| crystal | method | remark | result |
|---|---|---|---|
| Cr on ZnO(000-1) | ML-r2SCAN | - | interface energy -0.1 J/m² |
| NaTaO3/LaAl0.25Y0.75O3, coherently strained to (001)-oriented SrSnO3 | an ML model of a dielectric-dependent hybrid + spin-orbit coupling | this method failed a lab check | hole barrier from the first layer into the second 0.0 eV |